Estimates only: a machine-learned model predicted what each named method would give, and no value below is a calculation or measurement. Some random noise has been added.

The ML-estimated r2SCAN relaxed film-substrate work of separation for Sr(111) on Ta2C(01-11) (anti-CdI2 structure) with B impurities at 4.3e14 cm⁻² trapped beneath the film (remark: not checked against measurements) is 2.6 J/m2.
With exchange and correlation described by ML-estimated r2SCAN, the work of separation (relaxed separated slabs minus the joined interface, per unit area, with the impurity on its preferred side) for the Pd(111)/MoO2(-101) (tugarinovite structure) interface after the addition of a sheet density of 1.4e15 C atoms per cm² (remark: not checked against measurements) is 0.3 J/m2.
The ML-estimated r2SCAN+rVV10 relaxed separation work for the Pb(001)/C40-type TaSi2(10-11) boundary decorated with 1.1e15 Cl atoms per square centimetre (remark: this method has passed no lab check, and failed one on pairs that react) is 0.61 J/m².
Based on ML-estimated r2SCAN+rVV10, the relaxed film-substrate work of separation for the Cr(110)-on-La2O3(0001) (A-type sesquioxide structure) interface carrying 1.1e15 N atoms per square centimetre (remark: this method failed a lab check: a work of adhesion's change between two substrates) is estimated at 1.4 J/m².
At the ML-estimated r2SCAN+rVV10 level, the relaxed work of adhesion for the Ru(0001)/SrO(110) (rock salt structure) interface with 1.2e15 O atoms per square centimetre (remark: this method failed a lab check: a work of adhesion's change between two substrates) is 1.22 J/m2.
